# Approximate values from a learned model (not first-principles results)

At the ML-r²SCAN+rVV10 level, monolayer GeS on Mo(110) shows a unrelaxed work of separation of 4.21 J/m².